Machine-learning estimates, not calculations

Crystal & System & Theory & Remark & (-3/-4) thermodynamic transition level above the valence band edge [eV] \\
\hline
w-aluminum nitride & C–Ba defect pair (C_Al–Ba_Al) & estimated hybrid DFT (HSE06) & shallow levels aren't counted & 5.6 \\